Estimates, from a fitted model

For each compound: ML-estimated melting point [K]; ML-estimated θ_D [K]; ML-estimated highest zone-centre phonon frequency [meV]; ML-estimated hardness [gigapascals]; ML-estimated average volume per atom [Å³/atom]
Ni0.85Eu0.15Se1.95: 1160, 266, 33.9, 3.63, 18.99
Hg3HoLiO5: 1275, 200, 90.3, 3.12, 14.91
Eu2Zn17: 1075, 319, 30.3, 3.96, 16.74
TeF2: 588, 200, 60.0, 2.17, 18.07
Ir0.8372Sm0.0728Se2: 1565, 253, 32.4, 4.70, 19.49
K8Tl2Ge3As2Se14: 830, 162, 39.8, 1.12, 29.6
CI3: 358, 110, 102, 0.86, 36.1
Ti3O4: 2137, 675, 78.0, 11.7, 10.25
Al2.91Gd0.09O4: 2105, 874, 105, 18.1, 9.33
TiPd2: 1728, 298, 27.9, 3.08, 15.06
YP2: 1713, 408, 51.4, 7.5, 20.0
LaAg3: 1183, 178, 17.0, 1.92, 22.1
K2Ti(AsSe3)2: 813, 179, 40.3, 0.92, 27.4
BeP2Sn: 1393, 441, 73.4, 8.1, 19.68
Co3Cu2SiO7: 1617, 440, 107, 8.3, 10.57
CaCd2: 972, 221, 21.4, 2.05, 25.7
monoclinic antimony pentabromide (SbBr5) (C2/c): 324, 108, 32.8, 0.55, 36.5
NaAs2: 814, 223, 33.3, 1.69, 25.2
AgScSbMn4: 1410, 307, 35.0, 4.35, 16.72
Si3Zn6RuO14: 1579, 447, 130, 7.1, 11.85
LuGa (Pm-3m): 1588, 256, 23.1, 3.35, 22.2
Sr(GaSi)2: 1151, 363, 45.1, 5.2, 22.0
hexagonal Co2Ga5 (P63/mmc): 1019, 399, 37.8, 5.8, 14.56
Y2Mg17: 986, 388, 36.3, 1.98, 24.1
orthorhombic Na4VTa2S9 (Pna21): 993, 234, 59.7, 2.02, 22.1
Ba9Al6CBrN13: 1604, 292, 154, 5.3, 18.83
SmH: 1406, 284, 101, 2.50, 18.05
LaZn3N3: 1607, 440, 75.3, 7.6, 13.22
KSi2: 1034, 333, 64.5, 2.79, 25.8
EuMgSbSe4: 1167, 198, 33.0, 1.58, 26.7
ZrPd2: 1815, 239, 24.0, 3.25, 16.81
K2PrCl5: 918, 213, 29.6, 0.56, 28.1